Neural-network predictions for possibly hypothetical materials (not first-principles results).

[ML-HSE06+SOC] Al₀.₄₃₇₅Ga₀.₅₆₂₅As–Si₀.₇₈₁₂₅Ge₀.₂₁₈₇₅ heterointerface, (001) orientation, at the in-plane lattice constant of Al₀.₇₅Ga₀.₂₅As (remark: this method failed a lab check): valence band offset Ev(Al₀.₄₃₇₅Ga₀.₅₆₂₅As) − Ev(Si₀.₇₈₁₂₅Ge₀.₂₁₈₇₅) = -0.3 eV
[ML-r²SCAN] Ca₃HoMgRh₅ (space group R3m, #160) (remark: 4f levels left out): estimated band-gap energy = 0.0 eV
[ML-r²SCAN with HSE06 band edges] Ga2O3 (space group Pbcn), F on O's site, in the growth that favours it most (remark: further charges may be stable): ΔHf (EF = E_VBM + Eg/2) = -0.9 eV
[ML-r²SCAN+rVV10] LuS₃ in bilayer form (remark: this method failed a lab check): separation energy per unit area = 0.35 J/m2
[ML-r²SCAN+rVV10] Tl2HgNpI6 (space group R3): mh = 1.8 m₀
[ML-r²SCAN] Ta₂VW₅ (space group I4/mmm, #139): estimated band-gap energy = 0.0 eV
[ML-HSE06] In2SbAs (space group I-42d), Sb on In's site (remark: further charges may be stable): (+/0) level relative to the valence band maximum = 0.4 eV
[ML-r²SCAN] melt-quenched amorphous Mg₀.₅₄Hf₀.₂₉Ga₀.₁₇O₁.₃₇₅ (remark: a learned potential made the glass): static dielectric constant = 14
[ML-r²SCAN] melt-quenched amorphous B₃₂S₄₉Ta₁₉ (remark: a learned potential made the glass; the modulus is about 15% above a fully relaxed glass's): Young modulus = 65 GPa
[ML-r²SCAN+rVV10 with HSE06 band edges] Pm-3m PdCu3(100) on P4/nmm BiOF(001) (remark: this method failed a lab check): electron injection barrier = 0.9 eV
[ML-r²SCAN] CsScP₂SeS₆ (space group P1̄, #2), temperature: 300: average lattice thermal conductivity κL at 300 K without isotope scattering (Boltzmann transport equation, r2SCAN) = 0.7 W/m-K
[ML-r²SCAN] Ra₂PtPuO₆ (space group Fm3̄m, #225): mh = 2.5 m₀
[ML-r²SCAN] Eu2ZnVO2Se2 (space group P3m1), (10-11) surface: workfunction = 2.9 eV
[ML-r²SCAN] Ti (space group P4₁32, #213), copper dissolved at low concentration: solution enthalpy referenced to the pure solute element = 0.2 eV
[ML-r²SCAN] crystalline Hf₃WC₄ gate electrode on a-HfO₂ (remark: a learned potential made the glass; this method failed a lab check): effective work function = 4.0 eV
[ML-r²SCAN] K₁₂TiNi₄PbO₁₃ (space group P3̄, #147): me* = 13 m₀
[ML-r²SCAN] Pd2AuSn2 (space group C2/m): plasma frequency ωp = 5.8 eV
[ML-r²SCAN] a-Cu₈₆Ti₁₄ (remark: a learned potential made the glass): ΔE_form = 0.0 eV/atom
[ML-BEEF-vdW, on RPBE's structures] Ba₃CaAl₄(101̄0) surface (space group P3̄, #147): COOH adsorption energy (BEEF-vdW) = -1.7 eV
[ML-r²SCAN+rVV10] Hg₆Tl (space group R3̄, #148): heat of formation = 0.0 eV/atom
[ML-r²SCAN+U] Sr₆Mg₁₉V₃Fe₅TeO₃₈ (space group R3, #146): estimated band-gap energy = 1.1 eV
[ML-r²SCAN] amorphous Hf67Sc24Al9 oxynitride with 26% N (remark: a learned potential made the glass): static dielectric constant = 21
[ML-r²SCAN+rVV10 with HSE06 band edges] Sr₂GaAlSe₅ (space group Cmc2₁, #36), substitutional vanadium impurity at the Se site (remark: further charges may be stable): (0/-) level relative to the valence band maximum = 1.8 eV
[ML-r²SCAN+rVV10 with HSE06 band edges] V₃B₄(001) contact to Ba₂PbO₄(001) (remark: this method failed a lab check): electron injection barrier = -0.4 eV
[ML-DD-RSH-CAM] Pa₃Rh₃Sb₄ (space group I4̄3d, #220), substitutional O impurity at the Sb site (remark: further charges may be stable): (+/0) level relative to the valence band maximum = 0.3 eV
[ML-r²SCAN+rVV10 with HSE06 band edges] C₁₀H₆N₂O₄ (space group P1̄, #2), substitutional Cl impurity at the O site (remark: further charges may be stable): (+/0) level relative to the valence band maximum = 0.7 eV
[ML-HSE06] Tl4Hf5O12 (space group P-3c1), (01-12) surface, from the bulk band edges: ionization potential (IP) = 5.4 eV
[ML-r²SCAN] melt-quenched amorphous La₀.₈₄Hf₀.₁₆O₁.₅₈ (remark: a learned potential made the glass): static dielectric constant = 26
[ML-r²SCAN] Sc₆Ti₈V₂Ni₃Ir₉ (space group R3m, #160): estimated band-gap energy = 0.0 eV
[ML-r²SCAN+rVV10] AlGaAs₂(100) [zincblende (110)] on top of Ti₆Ge₅(011) (remark: this method failed a lab check): work of separation per unit area = 1.9 J/m2
[ML-r²SCAN] BaInGe (space group P6̄m2, #187): shear elastic modulus = 28 GPa
[ML-PBEsol] Sc₃N (space group P6̄m2, #187): shear elastic modulus = 46 GPa